## Ni(111)/Al2SiO5(001) interface
ML-r2SCAN+rVV10 with HSE06 band edges results
n-type Schottky barrier: 3.72 eV

## Sb(0001) on ZrO2(210) (polar orthorhombic hafnia structure)
ML-r2SCAN+rVV10 with HSE06 band edges results
n-type Schottky barrier: 2.46 eV

## Pt(111)/α-cristobalite-type SiO2(101) interface
ML-r2SCAN+rVV10 with HSE06 band edges results
n-type Schottky barrier: 4.67 eV

## TiN(001)/SrMoO4(001) interface
ML-r2SCAN+rVV10 with HSE06 band edges results
n-type Schottky barrier: 0.44 eV

## Sn(100)/BaO-terminated BaZrO3(001) interface
ML-r2SCAN+rVV10 with HSE06 band edges results
n-type Schottky barrier: 1.33 eV

## TiN(001) on SrO-ended SrTiO3(001) (cubic perovskite structure)
ML-r2SCAN+rVV10 with HSE06 band edges results
n-type Schottky barrier: 0.08 eV

## Sn(100)/LaGaO3(100) interface
ML-r2SCAN+rVV10 with HSE06 band edges results
n-type Schottky barrier: 1.71 eV

## CuZn(110) on La2O3(0001) (A-type sesquioxide structure)
ML-r2SCAN+rVV10 with HSE06 band edges results
n-type Schottky barrier: 2.38 eV